Estimates for ideal, clean interfaces

## BaSe3(100) on LiI(111)
ML-predicted r²SCAN+rVV10 results
work of interfacial separation: 0.55 J/m²